Estimated by a model fitted to DFT

formula	space group	case	theory	result
HfSiO4	I41/amd	interstitial niobium diffusion, zircon-type, charge +5	ML-predicted r2SCAN	kinetic barrier to long-range diffusion 1.25 eV
AlAs	-	Cu in interstitial configuration in charge state 0, zinc-blende	ML-r2SCAN	diffusion barrier 0.41 eV
SiC	P63mc	interstitial As diffusion, 4H, charge 0	ML-predicted r2SCAN	migration energy 1.66 eV
InP	-	Cl(P) diffusing via V(P) in the -1 charge state, zinc-blende	surrogate r2SCAN	energy barrier for diffusion (excluding formation) 2.24 eV